Surrogate-model predictions

compound & functional & remark & interfacial work of separation [J m-2] \\
\hline
tetragonal MoO$_{2}$ (001) with a Mo$_{3}$Ge (100) overlayer & ML-estimated r2SCAN+rVV10 & - & 3.31 \\
TiRu (100) with a Cu$_{3}$Al (001) overlayer & ML-estimated r2SCAN+rVV10 & - & 3.75 \\
Ca$_{3}$SiO (110) with a Tl (10$\bar{1}$0) overlayer & ML-estimated r2SCAN+rVV10 & this method failed a lab check: work of separation & 0.93 \\
Fm-3m K2O(110) on Fd-3m Ge(110) & ML-estimated r2SCAN+rVV10 & - & 1.29 \\
Pb(111) on TaC(001) (rock salt structure) & ML-estimated r2SCAN+rVV10 & this method has passed no lab check, and failed one on pairs that react & 1.01 \\
TaB (010) with a Nb (110) overlayer & ML-estimated r2SCAN+rVV10 & - & 5.56 \\
Al (001) coating on BaF$_{2}$ (111) & ML-estimated r2SCAN+rVV10 & this method failed a lab check: a work of adhesion's change between two substrates & 0.49 \\
Ga$_{2}$AsP (100) [zincblende (110)] with a Zr$_{5}$Ge$_{3}$ (10$\bar{1}$0) overlayer & ML-estimated r2SCAN+rVV10 & this method failed a lab check: work of separation & 2.6 \\
I41md TaAs(101) on Cmcm ScSi(001) & ML-estimated r2SCAN+rVV10 & - & 2.18 \\
MgCu$_{2}$ (111) with a TaN (11$\bar{2}$0) [P$\bar{6}$m2] overlayer & ML-estimated r2SCAN+rVV10 & - & 3.15 \\
Ta$_{2}$C (01$\bar{1}$1) with an AuZn (110) overlayer & ML-estimated r2SCAN+rVV10 & - & 2.79 \\
SnS$_{2}$ (0001) with a MgF$_{2}$ (110) overlayer & ML-estimated r2SCAN+rVV10 & - & 0.24 \\